Estimates for ideal, clean interfaces

formula & theory & remark & work per unit area to separate the interface into two free surfaces [J/m²] \\
\hline
F4̄3m ZnS (100)/Pnma Sr₂Sn (001) & surrogate r2SCAN+rVV10 & - & 1.3 \\
Pm3̄m ThRh₃ (110)/Fd3̄m MgRh₂O₄ (111) & surrogate r2SCAN+rVV10 & this method failed a lab check: work of separation & 3.5 \\
F4̄3m LuNiSb (110)/R3̄m RbDyS₂ (101̄4) & surrogate r2SCAN+rVV10 & - & 1.1 \\
Immm CsS (011)/R3m BaTiO₃ (112̄0) & surrogate r2SCAN+rVV10 & - & 0.5 \\